Calculated results with some random noise added

{"formula": "rutile SnO2", "case": "tin-site calcium (CaSn)", "xc": "approximate HSE06", "E_c − ε(-/2-) [eV]": 1.44}